Neural-network predictions for real and hypothetical materials (not calculations)

* K7Rb5Na3Sc3Al6F42 (P-3m1), (0001) face: ML-r²SCAN surface energy 0.36 J/m²
* FeCl3 bilayer: ML-r²SCAN+rVV10 (remark: this method failed a lab check) work of separation 0.192 J/m²
* bcc W, dilute solid solution of zinc: ML-r²SCAN heat of solution from its element 1.23 eV
* a-La0.56Ga0.27Al0.17O1.5: ML-r²SCAN+rVV10 (remark: a learned potential made the glass) formation energy -3.22 eV/atom
* a-Si0.23Sb0.15Te0.52Se0.1: an ML model of a learned potential density 4.57 g/cm³
* ThSnS (I4/mmm), (001) face: ML-r²SCAN surface energy 0.69 J/m²
* NiCa2Pd2 (C2/m): ML-r²SCAN formation energy -0.46 eV per atom
* MgThSe3 (Cmcm): ML-DD-r²SCANH with spin-orbit coupling predicted band gap 1.79 eV
* ZnGa2O4 (Fd-3m), paired Ga-on-Zn and Zn-on-Ga antisites, charge: 0: ML-r²SCAN energy to exchange two nearby atoms 0.63 eV
* Y8Bi3N3O22 (P1): ML-r²SCAN+rVV10 formation energy -2.52 eV per atom
* Cs2MoO4 (Pnma), (010) face: ML-r²SCAN+rVV10 surface energy 0.33 J/m²
* W3Ba on amorphous Al2O3: ML-r²SCAN (remark: a learned potential made the glass) unrelaxed work of separation 1.78 J/m²
* HfZr2InN (P4/mmm), (111) face: ML-r²SCAN surface energy 1.68 J/m²
* ZrW2 (100) [Fd-3m]/BiOF (001) [P4/nmm] interface: ML-r²SCAN+rVV10 (remark: this method failed a lab check) work of separation 2.02 J/m²
* YPt3–GaAs (001) interface: ML-r²SCAN with HSE06 band edges (remark: this method failed a lab check) electron barrier 0.58 eV
* SrCuAlS3 (P21/m): ML-r²SCAN and r²SCAN+rVV10 electronic permittivity 5.95